Surrogate-model predictions

Q: What does estimated r2SCAN+rVV10 give for Cd(0001) on Y2SiO5(001) (X2 oxyorthosilicate structure) (remark: this method failed a lab check: a work of adhesion's change between two substrates)?
A: The separation work is 0.63 J/m2.

Task: estimate the estimated r2SCAN+rVV10 result for PdCoO₂(0001)/RbTmO₂(10-14) (remark: this method failed a lab check: work of separation).
Answer: ideal work of separation (W_sep) 1.6 J/m2